A fitted model's guesses for real and hypothetical materials (not simulated directly):

(010) CuZr2N3 surface (space group #62)
functional: ML-DFT-r2SCAN
ionization energy: 4.09 eV

(10-10) K2BaPb2UO9 surface (space group #165)
functional: ML-DFT-r2SCAN
ionization energy: 5.81 eV

K3TlSc2Se6 (space group C2/m), (001) surface
functional: ML-DFT-r2SCAN
ionization energy: 2.68 eV

(0001) RuP2O6F2 surface (space group #164)
functional: ML-r²SCAN+rVV10
ionization energy: 6.98 eV

(010) CaGa2GeN4 surface (space group #7)
functional: ML-r²SCAN+rVV10
ionization energy: 4.49 eV

(20-1) Ti4Sb7Se17 surface (space group #1)
functional: ML-r²SCAN+rVV10
ionization energy: 4.79 eV

(102) LiBeAlP2 surface (space group #24)
functional: ML-DFT-r2SCAN
ionization energy: 4.87 eV

(100) K2Lu7Ni10F43 surface (space group #1)
functional: ML-r²SCAN+U+rVV10
ionization energy: 7.67 eV

(SiO2)2(SeO3) (space group #5), (001)-oriented surface
functional: ML-r²SCAN+rVV10
ionization energy: 8.68 eV

(111) K3Fe2GaO6 surface (space group #10)
functional: ML-DFT-r2SCAN
ionization energy: 3.37 eV

CsBeAlAs2 (space group I41md), (001) surface
functional: ML-r²SCAN+rVV10
ionization energy: 1.25 eV

SnNbO4(OH) (space group #14), (100)-oriented surface
functional: ML-r²SCAN+U
ionization energy: 7.75 eV

(0001) LaCu3O6 surface (space group #164)
functional: ML-DFT-r2SCAN
ionization energy: 5.63 eV

(100) C7H8N2O surface (space group #4)
functional: ML-r²SCAN+U
ionization energy: 5.35 eV

(110) PmTbS3 surface (space group #62)
functional: ML-r²SCAN+rVV10
remark: 4f levels left out
ionization energy: 5.79 eV

(10-10) Nd3YTl4Te8 surface (space group #194)
functional: ML-r²SCAN+rVV10
remark: 4f levels left out
ionization energy: 4.69 eV